Ba3YB9O18 [P63/m]
functional: ML-r2SCAN meta-GGA
conduction-band effective mass parallel to the ab plane: 0.7 m_0

Dy31SbO48 [R3, no. 146]
functional: ML-r2SCAN meta-GGA
conduction-band effective mass parallel to the ab plane: 2.7 m_0

rubidium magnesium chloride Rb2Mg3Cl8 [R-3m, no. 166]
functional: ML-r2SCAN meta-GGA
conduction-band effective mass parallel to the ab plane: 0.4 m_0

Pb4GeF10 [R-3m, no. 166]
functional: ML-r2SCAN meta-GGA
conduction-band effective mass parallel to the ab plane: 0.9 m_0

bismuth(III) iodide (BiI3) [R-3, no. 148]
functional: ML-r2SCAN+rVV10
conduction-band effective mass parallel to the ab plane: 0.6 m_0

GeMgFe2O6 [R3, no. 146]
functional: ML-r2SCAN+U
conduction-band effective mass parallel to the ab plane: 7 m_0

S3MnTi2O9 [P6_3mc, no. 186]
functional: ML-r2SCAN+U
conduction-band effective mass parallel to the ab plane: 5 m_0

dysprosium magnesium titanium oxide Dy2MgTiO6 [P-4, no. 81]
functional: ML-r2SCAN meta-GGA
conduction-band effective mass parallel to the ab plane: 5 m_0

strontium vanadium fluoride SrVF6 [R-3m, no. 166]
functional: ML-r2SCAN meta-GGA
conduction-band effective mass parallel to the ab plane: 11 m_0

cesium lithium uranium chloride CsLiUCl6 [P312, no. 149]
functional: ML-r2SCAN+U
conduction-band effective mass parallel to the ab plane: 36 m_0

Ni3Zn2O9Cu4 [P31m, no. 157]
functional: ML-r2SCAN+U+rVV10
conduction-band effective mass parallel to the ab plane: 1.2 m_0

PaTaFe3Ni2H6O8 [P3]
functional: ML-r2SCAN+U
conduction-band effective mass parallel to the ab plane: 15 m_0

SnLiBaNaSe4 [I-4, no. 82]
functional: ML-r2SCAN+rVV10
conduction-band effective mass parallel to the ab plane: 0.5 m_0

TeCd2P2 [R3m, no. 160]
functional: ML-r2SCAN meta-GGA
conduction-band effective mass parallel to the ab plane: 0.23 m_0

cesium lithium chromium iodide Cs2LiCrI6 [P-3m1, no. 164]
functional: ML-r2SCAN+U+rVV10
conduction-band effective mass parallel to the ab plane: 2.2 m_0

sodium bismuth telluride NaBiTe2 [R-3m, no. 166]
functional: ML-r2SCAN+rVV10
conduction-band effective mass parallel to the ab plane: 0.14 m_0

MnCuSbO6 [P312, no. 149]
functional: ML-r2SCAN+U
conduction-band effective mass parallel to the ab plane: 3 m_0

LiTlMnS2 [I-4m2]
functional: ML-r2SCAN meta-GGA
conduction-band effective mass parallel to the ab plane: 0.8 m_0

aluminum fluoride oxide (AlOF) [P4_2/m, no. 84]
functional: ML-r2SCAN+U
conduction-band effective mass parallel to the ab plane: 0.5 m_0

Ag2NbBr5Ti [I4mm, no. 107]
functional: ML-r2SCAN+rVV10
conduction-band effective mass parallel to the ab plane: 2.5 m_0

AgBCr2O8 [I-4, no. 82]
functional: ML-r2SCAN meta-GGA
conduction-band effective mass parallel to the ab plane: 2.8 m_0

Ca3Sc2Si2TeO13 [P63mc]
functional: ML-r2SCAN meta-GGA
conduction-band effective mass parallel to the ab plane: 0.8 m_0

bismuth aluminum molybdenum oxide BiAlMoO6 [P-3, no. 147]
functional: ML-r2SCAN+U
conduction-band effective mass parallel to the ab plane: 1.2 m_0

MnCaBO6 [P-31c, no. 163]
functional: ML-r2SCAN meta-GGA
conduction-band effective mass parallel to the ab plane: 4 m_0

Fe2Ca2TeH4S [P6_3mc, no. 186]
functional: ML-r2SCAN meta-GGA
conduction-band effective mass parallel to the ab plane: 2.8 m_0

potassium calcium manganese bromide K2CaMnBr6 [P-3m1, no. 164]
functional: ML-r2SCAN+U+rVV10
conduction-band effective mass parallel to the ab plane: 6 m_0

thallium bismuth plutonium oxide Tl2BiPu3O12 [R-3m, no. 166]
functional: ML-r2SCAN meta-GGA
conduction-band effective mass parallel to the ab plane: 3 m_0

Cu2Cd4CsSbBr6Cl8 [R-3, no. 148]
functional: ML-r2SCAN+rVV10
conduction-band effective mass parallel to the ab plane: 0.4 m_0

potassium cadmium aluminum telluride KCd2AlTe4 [I-4, no. 82]
functional: ML-r2SCAN+rVV10
conduction-band effective mass parallel to the ab plane: 0.17 m_0

Na2AgInF6 [I4/mmm]
functional: ML-r2SCAN meta-GGA
conduction-band effective mass parallel to the ab plane: 0.5 m_0

rubidium lithium rhodium hydride Rb2LiRhH6 [P-3m1, no. 164]
functional: ML-r2SCAN meta-GGA
conduction-band effective mass parallel to the ab plane: 1.2 m_0

AcY6TiSbO15 [I-4]
functional: ML-r2SCAN meta-GGA
conduction-band effective mass parallel to the ab plane: 8 m_0